Values estimated by a neural network for known or invented materials (not simulated directly).

Formula; Space group; Case; Functional; Remark; Result
amorphous La72Si28 oxide; -; -; ML-r2SCAN; a learned potential made the glass; formation energy -3.47 eV per atom
Ti3AlC(100) [Pm-3m] contact to YAlO3(001) [Pnma]; -; -; ML-r²SCAN+rVV10 with HSE06 band edges; this method failed a lab check; electron injection barrier 2.89 eV
Au10 Ca1 Ti2; Fmmm; neutral vacant titanium site (VTi), Ti-rich growth conditions; ML-r2SCAN; -; defect formation enthalpy ΔHf 1.92 eV
Co12BiMoW2; Cm; (010) surface; ML-PBEsol; -; work function Φ 4.56 eV